Provenance: each value below was estimated by a machine-learned model emulating the named method, and none was calculated or measured. Some random noise has been added.

At the ML-predicted HSE06 level, the overall binding energy for a vacancy with one Zn and two Ga on neighbouring lattice sites in silicon (remark: all defects neutral) is 4.3 eV.
For a system consisting of the CaGe/Si(001) interface with the Sc interstitial (remark: an idealized interface), the ML-predicted r2SCAN bulk-to-interface transfer energy (dopant energy at the best interface site minus that in the semiconductor) is -1.18 eV.
Method: ML-predicted r2SCAN+rVV10; property: impurity-modified work of separation; structure: Al(111) bonded to MgB-ended aluminium diboride-type MgB2(10-14) with Si at a dose of 1.9e14 cm^-2 in between (remark: this method has passed no lab check, and failed one on pairs that react); value: about 1.9 J/m².
Here the defect-pair binding energy (all species neutral, positive for attraction) for the first-neighbour pair formed by Nb substituting for La and Cl at an interstitial site in LaAlO3 is given by ML-predicted HSE06 as 6.5 eV.
In this work, the neutral binding energy (referenced to the two isolated neutral defects, positive if pairing is favoured) for an extra Co atom between lattice sites next to an extra Zr atom between lattice sites in silicon at the ML-predicted HSE06 level is 1.8 eV.
For the Ni(001)-on-Ta-ended ε-TaN-type TaN(0001) interface carrying 9.6 Mn atoms per square nanometre (remark: not checked against measurements), ML-predicted r2SCAN gives the relaxed work of separation (impurity left on the energetically preferred surface) as 5.5 J/m².
Evaluating the relaxed separation work (lower of the values for leaving the impurity on the film or on the substrate) for α-cristobalite-type SiO2(101) coated with Ag(111), with 0.92 ML of N at the boundary (remark: not checked against measurements) with ML-predicted r2SCAN gives 0.1 J/m2.
Entry for Cr at an interstitial site at the interface of Si(001) with an overlayer of Ca (remark: an idealized interface): ML-predicted r2SCAN interface segregation energy = -1.6 eV.
